Learned estimates of DFT results (not simulated directly).

ML-DFT (r2SCAN) run on CsAgGe2Cl6 [Pa-3], (100) surface finished: ionisation energy = 6.65 eV